{"compound": "Sc-Mn-Fe compound Sc2MnFe3", "space_group": "P63/mmc", "system": "(10-10) surface", "method": "ML-r2SCAN", "surface energy per unit area [J/m²]": 1.85}